Estimated by a model fitted to DFT

Compound & Theory & Work of separation [J m-2] \\
\hline
hexagonal LaCu$_{2}$(10$\bar{1}$1) on cubic BaNbO$_{3}$(110) & ML-estimated r²SCAN+rVV10 & 1.44 \\
rutile-type CoF$_{2}$(100) on tetragonal ZnF$_{2}$(110) & ML-estimated r²SCAN+rVV10 & 0.85 \\